Compound, Symmetry, System, Theory, Ionization potential [eV]
As₂CdSn (110) surface, I4̄2d, -, ML-r2SCAN+rVV10, 5.2
SrLa2O4, Cmce, (100) surface, ML-r²SCAN, 4.8
LaO₄V (100) surface, I4₁/amd, -, ML-r²SCAN, 7.3
AgPt₂S₃ (011̄8) surface, R3̄m, -, ML-r2SCAN+rVV10, 5.5
Cd₂P₂Sr (011̄1) surface, P3̄m1, -, ML-r2SCAN+rVV10, 4.0
IrSe₃Y (011) surface, Pnma, -, ML-r2SCAN+rVV10, 5.1
Ba₃O₁₀UZn₄ (010) surface, P2/c, -, ML-r²SCAN, 4.7
InGa4Sb5, Imm2, (011) surface, ML-r²SCAN, 4.7
CuNa₂O₂ (001) surface, P2₁2₁2₁, -, ML-r2SCAN+rVV10, 2.7
BeFeITe (112̄0) surface, R3m, -, ML-r2SCAN+rVV10, 5.1
NiAl2GeO6, Pna21, (010) surface, ML-r2SCAN+U, 7.1
Rb2ScAl9C2S12, P-4m2, (112) surface, ML-r²SCAN, 5.4
BeCdSe₂ (110) surface, Pna2₁, -, ML-r2SCAN+rVV10, 6.1
MnNa₂Se₂ (010) surface, Ibam, -, ML-r²SCAN, 4.4
AgB₂CuSe₄ (101) surface, I4̄, -, ML-r2SCAN+rVV10, 5.2
Bi₃LiNa₂S₆ (131̄) surface, C2/m, -, ML-r2SCAN+rVV10, 5.0
CaO, Fm-3m, (100) surface, ML-r2SCAN+rVV10, 4.3
Ag₁₂SSe₉Te₂Ti₃ (101̄) surface, P2₁, -, ML-r2SCAN+rVV10, 5.5
BaO₃Sb (001) surface, C2/m, -, ML-r²SCAN, 3.7
GaAlSeS, P63mc, (10-12) surface, ML-r²SCAN, 5.7
F₄Ga₂O (110) surface, P2₁/c, -, ML-r²SCAN, 8.9
Ca₄In₂Te₅ (021) surface, C2, -, ML-r²SCAN, 4.2
CaMgSe₄SiZn (101) surface, I4̄, -, ML-r2SCAN+rVV10, 4.7
Cs₂K₄Se₃ (010) surface, Pm, -, ML-r2SCAN+rVV10, 3.0